Rough figures, taken from calculations and perturbed at random.

Our approximate r2SCAN estimate of the dopant energy difference (Si0.5Ge0.5 interior minus Si interior) for a substitutional Mg impurity (Ge or Si site) at the Si0.5Ge0.5-on-Si(001) interface (at a coverage of 1.69 × 10¹⁴ atoms cm⁻²) (remark: the alloy is an ordered stand-in) is about -0.54 eV.
Question: For crystalline Ni3Ta on amorphous HfO2 (remark: a learned potential made the glass), what is the unrelaxed W_sep in approximate r2SCAN? Answer: about 3.53 J/m².
What does approximate HSE06 give for the binding energy Eb for neutral pair from neutral constituents (positive means attraction) of O on N's site next to O on N's site in wurtzite AlN (P63mc)? about 1.6 eV.
We consider Cd incorporated on Ga or In sites at the In0.5Ga0.5P/GaAs(001) heterojunction interface (at a coverage of 1.56 × 10¹⁴ atoms cm⁻²), for which the approximate HSE06 bulk-to-interface segregation energy ΔE_seg (GaAs bulk reference) is -0.1 eV.
For the (+/0) charge transition level above the VBM for a nearest-neighbor V_Be–B_Be pair in wurtzite BeO, the approximate PBE0 value is about 1.63 eV.
Property: vacancy formation energy (VFE); system: migration of the Pt_Al–V_Al pair in fcc Al; approximate r2SCAN value: 1.38 eV.
Using approximate HSE06 with spin–orbit coupling, we find that the VBO (InAs relative to In0.9375Ga0.0625P) for the indium arsenide–In0.9375Ga0.0625P heterointerface, (001) orientation, at the in-plane lattice constant of InP is 0.81 eV.
Turning to the arsenic impurity occupying silicon site 2 in plane 4, surrounded by 4 Si, at an amorphous Co0.50Si0.50 contact on silicon (sample 2), the approximate r2SCAN (Ansatz, on VASP's structure, cells: 2) change in electron barrier height (ΔΦB,n) amounts to about -0.92 eV.
For the binding energy Eb for (Zn_Ga–V_Ga)^0 formed from Zn_Ga^0 + V_Ga^0 (positive means attraction) of a nearest-neighbor V_Ga–Zn_Ga pair in InGaZnO4 (P2/m, alloy with ordered site occupancy) (remark: the host may rearrange around Zn_Ga–v_Ga(0); the host may rearrange around v_Ga(0); v_Ga can rearrange into a lower defect), approximate PBE0 yields 1.46 eV.
The (0/-) charge transition level below the CBM for a nearest-neighbor V_Ga–Ca_Ga pair in beta-Ga2O3 (C2/m) (remark: Ca_Ga–v_Ga(0) can rearrange into a lower defect; Ca_Ga–v_Ga can rearrange into a lower defect), according to approximate HSE06, is 2.6 eV.
We consider Li in an interfacial interstitial site of the Ge-on-Si(001) heterostructure (at a coverage of 0.84 × 10¹⁴ atoms cm⁻²), for which the approximate r2SCAN segregation energy from bulk Ge is -0.06 eV.
For a nearest-neighbor O_i–C_Si pair in low quartz (SiO2) (remark: the host may rearrange around C_Si–O_i(+2)), approximate HSE06 gives the (2+/+) charge transition level below the CBM as about 7.2 eV.
